Machine-learned estimates follow: all values approximate what the named method would give, and none is a calculation or measurement. Some random noise has been added.

The short answer is that the ML-predicted HSE06 trapping energy (energy released when the neutral cluster binds one more neutral interstitial) for the vacancy-dopant cluster Mg3V in germanium after capturing Ni at an interstitial site is about 1.5 eV.
Next is the Na interstitial bound to a cluster of three Sb substituted next to a vacancy in silicon, where ML-predicted HSE06 puts the trap binding energy (last interstitial only, all species neutral, positive if trapped) at 1.7 eV.
The pair stabilization energy (energy saved by combining two neutral defects into a neutral complex) obtained with ML-predicted HSE06 for the 1NN complex of Pd at a site normally held by Si with substitutional Y on the Si site in SiGe, ordered as zinc blende (the real alloy is random) is 0.91 eV.
In ML-predicted HSE06, the binding energy (drop in energy from two distant neutral defects to one neutral pair) associated with Pd occupying one Ge site in the first coordination shell of one B atom in an interstitial position in SiGe is 3.12 eV.
As for the nearest-neighbour configuration of a vacancy left by a missing Ge atom and O on the Ge sublattice in SiGe, the pairing energy (isolated neutral defects minus neutral pair, positive if bound) with ML-predicted HSE06 comes out at about 1.8 eV.
Checked the ML-predicted HSE06 complex binding energy (sum of the two neutral formation energies minus that of the neutral pair) for SiGe, ordered as zinc blende (the real alloy is random) with one Ba atom in place of a host Si atom sitting right next to substitutional Zr on the Si site and got 1.3 eV.
Using ML-predicted HSE06, we find that the defect binding energy (pair and separate parts all uncharged, positive means bound) for substitutional Se and the P_Ge substitutional defect side by side in germanium is 0.6 eV.
As for a single Cu atom replacing Ge and N on the Ge sublattice on neighbouring sites in Ge (remark: all defects neutral), the pairwise binding energy with ML-predicted HSE06 comes out at 1.4 eV.
If ML-predicted HSE06 is used for Zn substituting for Ge and a substitutional Bi atom in adjacent positions in the germanium lattice, the resulting neutral-pair binding energy (positive when the pair is more stable than its separate neutral parts) is 1.7 eV.
ML-predicted HSE06 predicts the defect binding energy (pair and separate parts all uncharged, positive means bound) for a complex of Sc on a host lattice site and an interstitial Zr atom at nearest-neighbour separation in Si (Fd-3m) to be 2.5 eV.
Here the neutral-pair binding energy (positive when the pair is more stable than its separate neutral parts) for Ti at an interstitial site with Mg at a site normally held by Si as its nearest neighbour in Si is given by ML-predicted HSE06 as 1.9 eV.
This section concerns the Cl interstitial directly beside an interstitial Cu atom in silicon, whose neutral complex binding energy in ML-predicted HSE06 is about -0.22 eV.
